Throughout this document, values are a machine-learned model's estimates of what the named functional would produce, not calculations or measurements. Some random noise has been added.

The estimated r2SCAN prediction for the relaxed work of separation (impurity left on the energetically preferred surface) of an overlayer of Cu(111) on Ti-ended Ti2SC(0001) (211 MAX structure) with C at 6.5 atoms per nm² at the buried interface (remark: not checked against measurements) is 2.7 J/m2.
Question: For Au(111) bonded to B-ended aluminium diboride-type TiB2(0001) with 9.0 atoms of H per square nanometre in between (remark: not checked against measurements), what is the film-substrate work of separation (including relaxation, with the impurity remaining on the surface where it is more stable) in estimated r2SCAN? Answer: 0.74 J/m².
The entry for the Cu(001)/TiO2-ended BaTiO3(001) (cubic perovskite structure) interface after the addition of B impurities at 6.3e14 cm⁻² (remark: not checked against measurements) records the estimated r2SCAN relaxed work of adhesion as about 1.7 J/m2.
The estimated r2SCAN+rVV10 prediction for the relaxed adhesion energy (work per area to split the interface, minimized over which surface keeps the impurity) of Au(001) on TaN-ended ε-Fe2N-type Ta2N(10-11) with 9.9 B atoms per square nanometre where the two meet (remark: this method has passed no lab check, and failed one on pairs that react) is 2.6 J/m2.
When a film of Pd(001) on rhombohedral oxyfluoride-type YOF(0001) with Al at 4.0 atoms per nm² at the interface (remark: this method failed a lab check: a work of adhesion's change between two substrates) is treated with estimated r2SCAN+rVV10, the relaxed work of separation (impurity left on the energetically preferred surface) is 0.9 J/m².
The work of separation (relaxed, with the impurity staying on whichever surface gives the lower energy) that estimated r2SCAN+rVV10 assigns to the Sn(100)/W-ended CuAl2-type W2B(001) boundary decorated with an amount of Zr equivalent to 2/3 ML (remark: this method has passed no lab check, and failed one on pairs that react) is about 2.9 J/m2.
Q: What is the estimated r2SCAN+rVV10 separation energy per unit area (after relaxation, impurity kept on the side that minimizes the energy) for the Ir(111)/rhombohedral MoB2-type MoB2(01-12) boundary decorated with an amount of C equivalent to 0.57 ML (remark: this method has passed no lab check, and failed one on pairs that react)? A: 4.2 J/m2.
Next is a film of Ag(111) on TiN(001) (rock salt structure) with S impurities at 5.1e14 cm⁻² at the interface (remark: not checked against measurements), where estimated r2SCAN puts the work of separation (relaxed, with the impurity staying on whichever surface gives the lower energy) at about 1.0 J/m2.
In the estimated r2SCAN description of the interface between Pt(001) and WO3(010) (monoclinic tungsten trioxide structure) containing 3.6 atoms of B per square nanometre (remark: not checked against measurements), the relaxed separation work is 0.62 J/m2.
This section concerns the Mo(110)/NbB(111) (CrB structure) boundary decorated with Si at a coverage of 0.73 ML (remark: this method has passed no lab check, and failed one on pairs that react), whose relaxed work of adhesion in estimated r2SCAN+rVV10 is 3.92 J/m².
System: Al-ended 211 MAX-type Ti2AlC(0001) covered first with an amount of C equivalent to 1/2 ML and then with NiAl(110) (remark: not checked against measurements); functional: estimated r2SCAN; work of separation after relaxation: 1.9 J/m².
With the estimated r2SCAN functional, the relaxed separation work (lower of the values for leaving the impurity on the film or on the substrate) for the Pt(001)/rutile-type RuO2(110) interface with O at an areal density of 4.1 nm^-2 (remark: not checked against measurements) works out to 1.5 J/m2.
For the Sb(0001)/wurtzite-type GaN(11-20) junction incorporating S impurities at 1.8e14 cm⁻² (remark: not checked against measurements), the estimated r2SCAN work of separation (relaxed separated slabs minus the joined interface, per unit area, with the impurity on its preferred side) is 0.3 J/m2.
For Mg(0001) bonded to W-ended CuAl2-type W2B(001) with a sheet density of 7.0e14 F atoms per cm² in between (remark: this method has passed no lab check, and failed one on pairs that react), we find the estimated r2SCAN+rVV10 separation energy per unit area (after relaxation, impurity kept on the side that minimizes the energy) to be 2.3 J/m2.
With the estimated r2SCAN functional, the relaxed interfacial work of separation for Nb(110) deposited over 7.8 atoms/nm² of O on N-ended Ta2N(-12-11) (ε-Fe2N structure) (remark: not checked against measurements) works out to about 2.1 J/m².
